Rough figures, taken from calculations and perturbed at random

Q: What does approximate HSE06 give for the beryllium–vacancy complex (Be_Ga–Va_In) in CuAu-I ordered In0.5Ga0.5As (ordered arrangement of the alloy atoms) (remark: Be_Ga–v_In(0) can rearrange into a lower defect; the host may rearrange around Be_Ga–v_In(0); Be_Ga–v_In can rearrange into a lower defect; v_In can rearrange into a lower defect)?
A: The Eb (Fermi level at the valence band maximum, energy released on pairing) is 1.25 eV.

Q: What does approximate HSE06 give for the magnesium–vacancy complex (Mg_Ga–Va_Ga) in AsGa (remark: Mg_Ga–v_Ga(0) can rearrange into a lower defect; the host may rearrange around Mg_Ga–v_Ga(0); Mg_Ga–v_Ga can rearrange into a lower defect; v_Ga can rearrange into a lower defect)?
A: The Eb ((Mg_Ga-Va_Ga)× from Mg_Ga′ + Va_Ga× + h⁺, energy released on pairing) is 0.59 eV.